Machine-learning estimates, not calculations

Task: estimate the ML-estimated HSE06 result for a native O interstitial paired with Ca replacing Al in alpha-aluminum(III) oxide in R-3c.
Answer: E<sub>bind</sub> for neutral defects (positive if bound) 1.56 eV